Estimated by a model fitted to DFT

Crystal, Theory, Work of interfacial separation [J/m2]
C15 YNi₂(110)/orthorhombic Ti₉Se₂(010) stack, surrogate r²SCAN+rVV10, 3.1